At the ML-r2SCAN meta-GGA level, triclinic In<sub>3</sub>Pt<sub>3</sub>Cu<sub>2</sub>Pd in P-1, no. 2 shows a wavelength (dip in reflectance) of 489 nm.